Ag2Al2Se3Te in C2, #5
functional: ML-DFT (r2SCAN)
hole mass: 0.94 m_e